Estimates, from a fitted model

# ML-estimated energy gap [eV]; ML-estimated Debye temperature [K]; ML-estimated shear modulus [GPa]; ML-estimated room-temperature thermal conductivity [W/(m K)]; ML-estimated static dielectric constant
Cu2ZnSnO2Se2 = 1.12, 257, 26.9, 2.15, 14
GeSe₀.₉S₀.₁ = 1.21, 225, 19.8, 1.36, 22
La₃AsS₄.₇₅O₀.₂₅Br₂ = 2.84, 231, 21.3, 0.83, 14
Sb3P4 = 0.61, 254, 25.1, 5.1, 30
Ag₀.₉₉Cu₀.₀₁ZnPS₄ = 2.72, 272, 20.8, 1.08, 9
LiLaGeSe₄ = 2.19, 214, 18.5, 1.10, 13
Sr₂V₂Te₂O₁₁ = 3.08, 321, 26.8, 1.70, 12
Ba₆Ge₆H₁₂O₂₄ = 5.35, 345, 27.8, 2.25, 9
Cmcm RbY₂CuSe₄ = 1.68, 233, 25.7, 1.38, 13
VSe₃ = 0.51, 213, 20.5, 1.69, 13
I4̄ MgFe₂SnTe₄ = 0.62, 185, 16.4, 1.29, 24
SrIn₂SiS₆ = 2.98, 252, 20.2, 0.82, 14
B₃BaLi₀.₉Rb₀.₁S₆ = 3.39, 234, 11.5, 1.32, 8.0
Ce₃ZrO₃F₇ = 3.38, 365, 47.9, 1.89, 14
LiIn(ClO₃)₄ = 6.25, 247, 11.2, 1.39, 6.7
Ba₂.₉Ca₀.₁LaNb₃O₁₂ = 4.06, 383, 57, 1.08, 50
Nd₂OS₂ = 2.89, 297, 39.8, 2.18, 19
Ca6PdO8 = 2.50, 533, 68, 4.20, 11
Te₂Bi₂Ge₂Se₃ = 0.45, 179, 20.1, 0.57, 90
Hg₄GeS₆ = 1.84, 172, 17.5, 0.64, 19
Al(CuTe)₃ = 1.33, 225, 24.2, 1.82, 11
Cs₂NiCl₄ = 3.13, 143, 6.6, 0.72, 5.2
Cc Cu₁.₅₃Li₀.₄₇SnS₃ = 1.31, 292, 24.1, 1.88, 11
La3PSe5Cl2 = 2.35, 220, 22.2, 0.90, 14
Cs₂ZrI₆ = 2.30, 107, 6.3, 0.463, 8
CsSrPO₄ = 7.21, 315, 26.9, 1.41, 10
Y₀.₉₄La₀.₀₆VO₄ = 3.70, 463, 50, 8.6, 11
Mg₂SiS₄ = 4.27, 420, 32.6, 2.45, 9
Al₀.₉₈Lu₀.₀₂PO₄ = 8.42, 493, 32.1, 3.75, 4.7
RbSnICl₂ = 2.42, 140, 8.1, 0.484, 18
KSm(SeS₃)₂ = 1.99, 203, 12.2, 0.89, 11
LaBa6ClO7 = 4.29, 266, 30.4, 0.92, 23